cesium silver uranium bromide Cs₂AgUBr₆ [I4/m], absolute temperature 300 K | ML-r²SCAN+rVV10 | lattice contribution to thermal conductivity in the isotopically pure limit 0.29 W m-1 K-1
Al1 Ca1 F1 O4 Zr1 [Cm], (001) surface plane, from the bulk band edges | ML-DFT (r2SCAN) | ionization potential 6.9 eV